# Estimates from a network trained on simulations for possibly hypothetical materials (not simulated directly)

crystal  space group  system  method  median mean free path of heat-carrying phonons [nm]
monoclinic VRhO₄  C2/m, #12  at a temperature of 300 K  ML-r²SCAN+U  71
tetragonal CdTl₂Te₄  I-4, #82  at a temperature of 300 K  ML-r²SCAN+rVV10  41
CaGa3W4Cl6F18  Fdd2  at 300 K  ML-r²SCAN+U  16.1
tetragonal PtSr₄Sb₂  I-42d, #122  at a temperature of 300 K  ML-DFT (r2SCAN)  13.8